ML estimates for real and hypothetical materials (not first-principles results)

Within ML-r²SCAN+rVV10, amorphous Na48Sr28As24 oxide (remark: a learned potential made the glass) is found to have a ΔE_form of -2.28 eV/atom. non-crystalline W–Sn–As–Se (25 at.% W, 18 at.% Sn, 25 at.% As and 32 at.% Se) was studied in ML-r²SCAN+rVV10 (remark: a learned potential made the glass), where its ΔE_form equals -0.15 eV/atom. Within ML-r²SCAN+rVV10, non-crystalline Al-Hf-O-N (cation ratio Al:Hf = 50:50, N/(N+O) = 0.46) (remark: a learned potential made the glass) is found to have a ΔE_form of -2.53 eV/atom. non-crystalline Bi–Sb–Te (25 at.% Bi, 35 at.% Sb and 40 at.% Te) was studied in ML-r²SCAN+rVV10 (remark: a learned potential made the glass), where its ΔE_form equals -0.03 eV/atom. Within ML-r²SCAN+rVV10, amorphous Ta61Ti32Ba7 oxide (remark: a learned potential made the glass) is found to have a ΔE_form of -3.15 eV/atom. Within ML-r²SCAN+rVV10, non-crystalline Si-Ti-O-N (cation ratio Si:Ti = 82:18, N/(N+O) = 0.6) (remark: a learned potential made the glass) is found to have a ΔE_form of -1.82 eV/atom. Within ML-r²SCAN+rVV10, non-crystalline Ge–As–Se (8 at.% Ge, 14 at.% As and 78 at.% Se) (remark: a learned potential made the glass) is found to have a ΔE_form of -0.02 eV/atom. Within ML-r²SCAN+rVV10, non-crystalline BaZrBLaOx (Ba:Zr:B:La = 42:25:24:9) (remark: a learned potential made the glass) is found to have a ΔE_form of -3.28 eV/atom. non-crystalline InMgZnGaOx (In:Mg:Zn:Ga = 57:20:14:9) was studied in ML-r²SCAN+rVV10 (remark: a learned potential made the glass), where its ΔE_form equals -1.95 eV/atom. Within ML-r²SCAN+rVV10, non-crystalline Si-La-O-N (cation ratio Si:La = 77:23, N/(N+O) = 0.62) (remark: a learned potential made the glass) is found to have a ΔE_form of -1.96 eV/atom. Within ML-r²SCAN+rVV10, non-crystalline Sn–Ge–Se (49 at.% Sn, 13 at.% Ge and 38 at.% Se) (remark: a learned potential made the glass) is found to have a ΔE_form of -0.13 eV/atom. non-crystalline Ge–Te–Se (6 at.% Ge, 40 at.% Te and 54 at.% Se) was studied in ML-r²SCAN+rVV10 (remark: a learned potential made the glass), where its ΔE_form equals 0.06 eV/atom. Within ML-r²SCAN+rVV10, amorphous Ge56Si8As36 (remark: a learned potential made the glass) is found to have a ΔE_form of 0.09 eV/atom. amorphous Co58B19Fe7C16 was studied in ML-DFT-r2SCAN (remark: a learned potential made the glass), where its ΔE_form equals 0.15 eV/atom. Within ML-r²SCAN+rVV10, amorphous Si52Al37Ca11 oxynitride with 17% N (remark: a learned potential made the glass) is found to have a ΔE_form of -2.75 eV/atom. non-crystalline ZrWLaOx (Zr:W:La = 72:25:3) was studied in ML-r²SCAN+rVV10 (remark: a learned potential made the glass), where its ΔE_form equals -3.22 eV/atom. non-crystalline Ta–B (35 at.% Ta and 65 at.% B, density 2.421 g/cm³) was studied in ML-r²SCAN+rVV10 (remark: a learned potential made the glass), where its ΔE_form equals -0.20 eV/atom. Within ML-r²SCAN+rVV10, non-crystalline Sn–P–Se (10 at.% Sn, 61 at.% P and 29 at.% Se) (remark: a learned potential made the glass) is found to have a ΔE_form of -0.01 eV/atom. non-crystalline Zr-Hf-Al-Sr-O-N (cation ratio Zr:Hf:Al:Sr = 54:26:13:7, N/(N+O) = 0.36) was studied in ML-r²SCAN+rVV10 (remark: a learned potential made the glass), where its ΔE_form equals -2.85 eV/atom. non-crystalline P–Te–Se (14 at.% P, 17 at.% Te and 69 at.% Se) was studied in ML-r²SCAN+rVV10 (remark: a learned potential made the glass), where its ΔE_form equals 0.07 eV/atom. a-Al–Cu–Si (54 at.% Al, 13 at.% Cu and 33 at.% Si) was studied in ML-DFT-r2SCAN (remark: a learned potential made the glass), where its ΔE_form equals 0.08 eV/atom. Within ML-r²SCAN+rVV10, amorphous Ge19Sb33Se35Te13 (remark: a learned potential made the glass) is found to have a ΔE_form of -0.06 eV/atom. non-crystalline Ge–Sb–S (52 at.% Ge, 22 at.% Sb and 26 at.% S) was studied in ML-r²SCAN+rVV10 (remark: a learned potential made the glass), where its ΔE_form equals 0.00 eV/atom. Within ML-r²SCAN+rVV10, amorphous Ta61Ag39 oxide (remark: a learned potential made the glass) is found to have a ΔE_form of -2.49 eV/atom.